Estimates, from a fitted model

For each compound: ML-estimated melting point T_m [K]; ML-estimated formation enthalpy [eV/atom]; ML-estimated linear coefficient of thermal expansion [10⁻⁶/K]; ML-estimated bulk modulus [GPa]; ML-estimated characteristic Debye temperature [K]
Fe5Si2 (P41212) 1515 -0.26 12.2 170 514
AlPdZr 1676 -0.8 10.7 140 323
K₂Zn₀.₂₅Hg₀.₇₅Br₄ (P2₁) 660 -1.5 35.3 12 118
Ru₂Hf 2343 -0.40 8.0 240 311
NiCr₃Hf 1694 -0.14 9.8 160 383
CuAlP₂Se₆ (P-31c) 912 -0.41 14.0 35 193
MgYb 958 -0.14 21.0 29 195
AuS 858 -0.04 16.2 35 143
Sn₃Sc 1042 -0.45 17.9 61 210
Ag₂SrSe₄Ge 1119 -0.77 15.5 41 176
Fe₄Sc₅Ge (P4/m) 1492 -0.39 11.9 100 396
CsMgI3 777 -1.5 37.0 12 111
CdAg2I4 620 -0.52 18.0 13 91.0
ZnIr₂ 1791 -0.10 9.3 250 305
Ru₈Al₉Pr₂₆ 1032 -0.39 12.5 57 187
In₃HRhO₂F₇ 1074 -2.2 17.2 69 286
Gd26Ru8Mg9 (P4/mbm) 1092 -0.25 13.6 54 193
Dy₆Si₂₇Pd₁₁ 1421 -0.59 10.9 130 381
CaFI 1148 -3.0 25.1 24 207
Mg₅P₃O₁₂F 1732 -3.1 10.7 110 670
Pd₃S₂ 1221 -0.33 11.0 120 271
CeBaN₂ 1861 -1.4 10.2 90 297
Zr5Rh3 (P6122) 1611 -0.67 10.2 130 186
RuPdAg₂I₃Br₄ 608 -0.37 22.5 18 119